Machine-learning estimates, not calculations

[ML-r2SCAN+rVV10] Ta2C (0001) (P-3m1) on a Ta2Si (101) (I4/mcm) substrate: W_sep = 4.8 J/m2
[ML-r2SCAN+rVV10] P212121 BeO2H2(001) on F-43m TbNiSb(100): W_sep = 1.1 J/m2
[ML-r2SCAN+rVV10] ZrW2 (111) (Fd-3m) on a KMgF3 (100) (Pm-3m) substrate (remark: this method failed a lab check: work of separation): W_sep = 1 J/m2
[ML-r2SCAN+rVV10] Co2MnSi (111) (Fm-3m) on an As2Te3 (100) (C2/m) substrate (remark: this method failed a lab check: work of separation): W_sep = 3 J/m2
[ML-r2SCAN+rVV10] Cu3NbS4 (110) (P-43m) on a RuAs2 (010) (Pnnm) substrate: W_sep = 1 J/m2
[ML-r2SCAN+rVV10] VRh3 (110) (Pm-3m) on a Pd (110) (Fm-3m) substrate: W_sep = 5.5 J/m2
[ML-r2SCAN+rVV10] Al (110) (Fm-3m) on a NaTmS2 (10-14) (R-3m) substrate (remark: this method failed a lab check: work of separation): W_sep = 1 J/m2
[ML-r2SCAN+rVV10] Mo3Ge (110) (Pm-3n) on a Bi2Ir2O7 (100) (Fd-3m) substrate: W_sep = 3.8 J/m2
[ML-r2SCAN+rVV10] Ca3SnO (110) (Pm-3m) on a LaVO4 (010) (P21/c) substrate: W_sep = 1.1 J/m2
[ML-r2SCAN+rVV10] Ti3AlC (100) (Pm-3m) on a LaRh (001) (Cmcm) substrate: W_sep = 2.6 J/m2
[ML-r2SCAN+rVV10] P21/c Ca3WO6(001) on Fm-3m LiF(100): W_sep = 0.7 J/m2
[ML-r2SCAN+rVV10] AgLaOS (001) (P4/nmm) on a KMgF3 (100) (Pm-3m) substrate: W_sep = 0.7 J/m2
[ML-r2SCAN+rVV10] Zr5Te4 (100) (I4/m) on a Sr2GeSe4 (010) (Ama2) substrate (remark: this method failed a lab check: work of separation): W_sep = 0.6 J/m2
[ML-r2SCAN+rVV10] Na (110) (Im-3m) on a Li (100) (Im-3m) substrate: W_sep = 0.7 J/m2
[ML-r2SCAN+rVV10] ScSb (100) (Fm-3m) on a TlSbTe2 (11-20) (R-3m) substrate (remark: this method failed a lab check: work of separation): W_sep = 0.5 J/m2
[ML-r2SCAN+rVV10] P4/mmm MnIr(101) on Fm-3m CaF2(110) (remark: this method failed a lab check: work of separation): W_sep = 0.8 J/m2
[ML-r2SCAN+rVV10] P63/mmc Zn(0001) on P42/nmc ZrO2(100) (remark: this method failed a lab check: work of separation): W_sep = 0.8 J/m2
[ML-r2SCAN+rVV10] Ti2InN (10-10) (P63/mmc) on a Ni2Si (001) (Pnma) substrate: W_sep = 2.6 J/m2
[ML-r2SCAN+rVV10] Li(110) on TaN(001) (rock salt structure) (remark: this method has passed no lab check, and failed one on pairs that react): W_sep = 1.7 J/m2
[ML-r2SCAN+rVV10] LaSb (100) (Fm-3m) on a Bi12GeO20 (100) (I23) substrate (remark: this method failed a lab check: work of separation): W_sep = 1.2 J/m2
[ML-r2SCAN+rVV10] P63/mcm Zr5Ge3(0001) on Fm-3m Ir(111): W_sep = 4.3 J/m2
[ML-r2SCAN+rVV10] Nb2Se (001) (C2/m) on a NdCd (100) (Pm-3m) substrate: W_sep = 1.9 J/m2
[ML-r2SCAN+rVV10] Ti (0001) on a lithium niobate-structured LiTaO3 (11−20) substrate (remark: this method failed a lab check: a work of adhesion's change between two substrates): W_sep = 3.1 J/m2
[ML-r2SCAN+rVV10] P6/mmm ThNi2(0001) on Fm-3m Au(111): W_sep = 3.1 J/m2
[ML-r2SCAN+rVV10] SmRh (111) (Pm-3m) on a Mo2N (001) (I41/amd) substrate: W_sep = 3.2 J/m2
[ML-r2SCAN+rVV10] PtSb (10-11) (P63/mmc) on a SbI3 (10-11) (R-3) substrate (remark: this method failed a lab check: work of separation): W_sep = 0.9 J/m2
[ML-r2SCAN+rVV10] Ni2Si (101) (Pnma) on a Ta5B6 (010) (Cmmm) substrate: W_sep = 5.2 J/m2
[ML-r2SCAN+rVV10] Sr (111) on a fluorite-structured CoSi2 (110) substrate (remark: this method has passed no lab check, and failed one on pairs that react): W_sep = 2.1 J/m2
[ML-r2SCAN+rVV10] NbAu2 (11-20) (P6/mmm) on a Pt (111) (Fm-3m) substrate: W_sep = 4.2 J/m2
[ML-r2SCAN+rVV10] Fe3Si (100) (Fm-3m) on a RbGeI3 (100) (Pm-3m) substrate (remark: this method failed a lab check: work of separation): W_sep = 1.3 J/m2
[ML-r2SCAN+rVV10] P6/mmm LaZn5(10-10) on Fm-3m NaBr(100) (remark: this method failed a lab check: work of separation): W_sep = 0.6 J/m2
[ML-r2SCAN+rVV10] Im-3m Fe(110) on Cmc21 WP2(021): W_sep = 3.6 J/m2